Surrogate-model predictions

When the B2 VTc (110)/orthorhombic SrN₆ (011) interface is calculated with ML-estimated r2SCAN+rVV10 (remark: this method failed a lab check: work of separation), the work of separation is 2.18 J/m².

When the fcc copper (111)/orthorhombic silver metasilicate (010) interface is calculated with ML-estimated r2SCAN+rVV10 (remark: this method failed a lab check: work of separation), the work of separation is 2.1 J/m².

When the cubic germanium telluride (100)/tetragonal BaHfN₂ (001) interface is calculated with ML-estimated r2SCAN+rVV10, the work of separation is 0.71 J/m².

When a film of cerium (111) on Hf-terminated strontium hafnate (010) is calculated with ML-estimated r2SCAN+rVV10 (remark: this method failed a lab check: a work of adhesion's change between two substrates), the work of separation is 1.78 J/m².